cubic NiPGa2 (Fm-3m) / ML-r²SCAN / ΔHf -0.12 eV/atom
monoclinic Ca8Cu2Sn (C2/m) / ML-r²SCAN / ΔHf -0.16 eV/atom
rhombohedral BaSrYSbO6 (R3) / ML-r²SCAN / ΔHf -2.93 eV/atom
Mn2BeSi3 (P-6) / ML-r²SCAN / ΔHf -0.16 eV/atom
Zn(CH3)2Se4 (P21) / ML-r2SCAN+rVV10 / ΔHf -0.16 eV/atom
triclinic Ge4H12N2O8P2Zn2 (P-1) / ML-r2SCAN+rVV10 / ΔHf -0.99 eV/atom
tetragonal Y6Bi2O6Te (I4/mmm) / ML-r²SCAN / ΔHf -3.04 eV/atom
cubic Sr5PaZnSbO12 (Pm-3m) / ML-r²SCAN / ΔHf -2.71 eV/atom
rhombohedral Zr2Fe3Hg (R-3m) / ML-r²SCAN / ΔHf -0.08 eV/atom
triclinic Li9Si2O8(NO3) (P1) / ML-r²SCAN / ΔHf -2.21 eV/atom
MgHfN2 (R-3m) / ML-optB86b-vdW / ΔHf -1.63 eV/atom
Hf2B5 (C2/c) / ML-r²SCAN / ΔHf -0.77 eV/atom
tetragonal Au2NbAl (P4/mmm) / ML-r²SCAN / ΔHf -0.31 eV/atom
monoclinic Au2SnAlSe2S2 (C2) / ML-r²SCAN / ΔHf -0.45 eV/atom
monoclinic Cr4Ge3 (C2/m) / ML-r²SCAN / ΔHf 0.00 eV/atom
tetragonal SrRh4P2 (P42/mnm) / ML-r²SCAN / ΔHf -0.79 eV/atom